A fitted model's guesses for real and hypothetical materials (not first-principles results)

Calculations on Ba₃Mn₈SnGe₂Pd₂ [Imm2] with ML-DFT (r2SCAN) yield a minimum Drude plasma frequency over polarization directions of 0.91 eV.